A fitted model's guesses (not calculations)

Calculations on LiIO4 (space group P21/c) (at 300 K) with ML-r²SCAN yield an isotopically pure lattice thermal conductivity of 1.9 W/(m K).